Estimates, from a fitted model

# ML-estimated band-gap energy [electronvolts]; ML-estimated bulk modulus K [GPa]
Ba$_3$Ag$_2$(HfS$_4$)$_2$ | 2.10, 60
BaSr$_{0.2}$Ca$_{0.8}$Ru$_2$O$_6$ | 0.32, 160
Cd$_2$FeAgS$_4$ | 1.52, 56
ZnGa$_4$Sb$_4$Se | 0.91, 58
Fe$_7$H$_{12}$Cl$_2$ | 2.64, 53
DyIn2.6Ho0.4S6 | 1.50, 73
La$_{0.26}$Tm$_{0.74}$AsO$_4$ | 5.40, 140
NaTi2P3O12 | 3.28, 74